Estimated by a model fitted to DFT

Compound & Method & Work of separation W_sep [J/m^2] \\
\hline
I4/mcm Mo2B(101) on P4/mmm MnPd(110) & surrogate r2SCAN+rVV10 & 3.7 \\